Rb2LiFeCl6 (No. 225) was studied in ML-r2SCAN+U, where its vibrational free energy at 100 K equals 20.7 meV/atom.
Within ML-r2SCAN+rVV10, ordered Hg0.5Cd0.5S (No. 115) is found to have a vibrational free energy at 100 K of 20.2 meV/atom.
Within ML-r2SCAN, Ba2CuB2P4 (No. 12) is found to have a vibrational free energy at 100 K of 46.5 meV/atom.
MnFe3(PO4)4 (Pmn21) was studied in ML-r2SCAN, where its vibrational free energy at 100 K equals 90.0 meV/atom.
Ge2In2O7 (No. 62) was studied in ML-r2SCAN+U, where its vibrational free energy at 100 K equals 69.1 meV/atom.
RaLaAlS4 (No. 19) was studied in ML-r2SCAN, where its vibrational free energy at 100 K equals 31.9 meV/atom.
Within ML-r2SCAN, CuAs3 (No. 204) is found to have a vibrational free energy at 100 K of 24.8 meV/atom.
HoAg4Ru2 (No. 136) was studied in ML-r2SCAN, where its vibrational free energy at 100 K equals 15.9 meV/atom.
Within ML-r2SCAN+rVV10, Cs3LaP2Se4S4 (No. 4) is found to have a vibrational free energy at 100 K of 24.0 meV/atom.
Within ML-r2SCAN, Hf3Zn2In (P4/mmm) is found to have a vibrational free energy at 100 K of 16.4 meV/atom.
Within ML-r2SCAN, Li3AlSiO5 (No. 12) is found to have a vibrational free energy at 100 K of 88.5 meV/atom.
Within ML-r2SCAN+rVV10, Ba2Tl12Se3Br8Cl2 (No. 8) is found to have a vibrational free energy at 100 K of -2.5 meV/atom.
ScTaGe4 (No. 38) was studied in ML-r2SCAN, where its vibrational free energy at 100 K equals 28.2 meV/atom.
SrTh3Mn3TeS16 (No. 10) was studied in ML-r2SCAN+rVV10, where its vibrational free energy at 100 K equals 33.6 meV/atom.
Within ML-r2SCAN, AlBiSb2O8 (No. 25) is found to have a vibrational free energy at 100 K of 71.1 meV/atom.
Within ML-r2SCAN+U, CsUCl6 (No. 148) is found to have a vibrational free energy at 100 K of 16.0 meV/atom.
CdCrIrO6 (No. 102) was studied in ML-r2SCAN, where its vibrational free energy at 100 K equals 66.7 meV/atom.
Within ML-r2SCAN, HfMn7Nb4Si6C4 (Amm2) is found to have a vibrational free energy at 100 K of 56.4 meV/atom.
Zn3Cd2Cu3Se8 (P32) was studied in ML-r2SCAN, where its vibrational free energy at 100 K equals 19.1 meV/atom.
KRb2Ta3Ge3S15 (P-3m1) was studied in ML-r2SCAN, where its vibrational free energy at 100 K equals 32.8 meV/atom.
Within ML-r2SCAN, SrAlAsS (P63cm) is found to have a vibrational free energy at 100 K of 33.0 meV/atom.
Within ML-r2SCAN+rVV10, Tl6SeCl4 (No. 128) is found to have a vibrational free energy at 100 K of -0.7 meV/atom.
Cs2CdV2O6Br2 (Cm) was studied in ML-r2SCAN, where its vibrational free energy at 100 K equals 44.9 meV/atom.
Within ML-r2SCAN+rVV10, K2SiI2Br2 (P21) is found to have a vibrational free energy at 100 K of 9.2 meV/atom.